P3121 AlPO4(0001) on Fm-3m PbS(111) by ML-r²SCAN+rVV10 with HSE06 band edges => valence-band edge of AlPO4 above that of PbS -3.9 eV
Fd-3m MgRh2O4(110) on P-4m2 AlInAs2(100) [zincblende (110)] by ML-r²SCAN+rVV10 with HSE06 band edges => valence-band edge of MgRh2O4 above that of AlInAs2 -1.1 eV